At the ML-r²SCAN level, HfPb5 in Immm shows a predicted band gap with spin-orbit coupling of 0.0 eV.